Properties predicted by machine learning for real and hypothetical materials (not simulated directly)

Within ML-r2SCAN meta-GGA, Ta2AlC on Si(111) is found to have an interfacial energy per unit area (γ_int) of 0.60 J m-2.
gallium antimonide (110) contacted by yttrium dodecaboride was studied in ML-r2SCAN meta-GGA, where its interfacial energy per unit area (γ_int) equals 1.45 J m-2.
Within ML-r2SCAN meta-GGA, Mo3Ga on AlP(110) is found to have an interfacial energy per unit area (γ_int) of 1.52 J m-2.
germanium (100) contacted by RuZn3 was studied in ML-r2SCAN meta-GGA, where its interfacial energy per unit area (γ_int) equals 0.88 J m-2.
Within ML-r2SCAN meta-GGA, F-terminated diamond (110) contacted by gadolinium is found to have an interfacial energy per unit area (γ_int) of -6.07 J m-2.
Within ML-r2SCAN meta-GGA, germanium (100) contacted by titanium monoselenide is found to have an interfacial energy per unit area (γ_int) of 0.93 J m-2.
Within ML-r2SCAN meta-GGA, InAlP2 (001) contacted by calcium monosilicide is found to have an interfacial energy per unit area (γ_int) of -0.53 J m-2.
Ga2AsP (001) contacted by NbRh3 was studied in ML-r2SCAN meta-GGA, where its interfacial energy per unit area (γ_int) equals 0.42 J m-2.
β-Ga2O3 (010) contacted by RhBi was studied in ML-r2SCAN meta-GGA, where its interfacial energy per unit area (γ_int) equals 1.60 J m-2.
Within ML-r2SCAN meta-GGA, zinc telluride (110) contacted by niobium monoboride is found to have an interfacial energy per unit area (γ_int) of 1.71 J m-2.
Within ML-r2SCAN meta-GGA, ScNi5 on Ge(001) is found to have an interfacial energy per unit area (γ_int) of -0.07 J m-2.
Within ML-r2SCAN meta-GGA, Ni3B on Si(001) is found to have an interfacial energy per unit area (γ_int) of 0.10 J m-2.
silicon (111) contacted by BaSi6, with segregated Sr was studied in ML-r2SCAN meta-GGA, where its interfacial energy per unit area (γ_int) equals -0.12 J m-2.
Within ML-r2SCAN meta-GGA, HfRh3 on ZnS(001) is found to have an interfacial energy per unit area (γ_int) of 0.43 J m-2.
Pd2B on InP(110) was studied in ML-r2SCAN meta-GGA, where its interfacial energy per unit area (γ_int) equals 0.42 J m-2.
Zr5Si3 on c-BN(001) was studied in ML-r2SCAN meta-GGA, where its interfacial energy per unit area (γ_int) equals 3.40 J m-2.
zinc telluride (001) contacted by AuSn was studied in ML-r2SCAN meta-GGA, where its interfacial energy per unit area (γ_int) equals 0.59 J m-2.
Within ML-r2SCAN meta-GGA, indium phosphide (100) contacted by NiZn is found to have an interfacial energy per unit area (γ_int) of 0.65 J m-2.
Ru2Si on Ge(001) was studied in ML-r2SCAN meta-GGA, where its interfacial energy per unit area (γ_int) equals 0.80 J m-2.
Within ML-r2SCAN meta-GGA, InAlAs2 (110) contacted by vanadium disilicide is found to have an interfacial energy per unit area (γ_int) of 1.68 J m-2.
Within ML-r2SCAN meta-GGA, diamond (110) contacted by iridium monosilicide is found to have an interfacial energy per unit area (γ_int) of 4.02 J m-2.
Within ML-r2SCAN meta-GGA, indium phosphide (100) contacted by TiNi2Ga is found to have an interfacial energy per unit area (γ_int) of 0.25 J m-2.
aluminum nitride (0001) contacted by Ti3Au was studied in ML-r2SCAN meta-GGA, where its interfacial energy per unit area (γ_int) equals 1.80 J m-2.
Ga2AsP (110) contacted by YIn was studied in ML-r2SCAN meta-GGA, where its interfacial energy per unit area (γ_int) equals -0.87 J m-2.